Surrogate-model predictions for real and hypothetical materials (not first-principles results):

Calculations on the (001) surface of Ce4Tm11Te22 in C2/m with ML-r²SCAN yield a work function of 4.25 eV.
With ML-HSE06, we obtain for Br on Se's site in Cs2In3Se6 in Amm2 (remark: further charges may be stable) a transition level above valence band (+1/0) of 1.69 eV.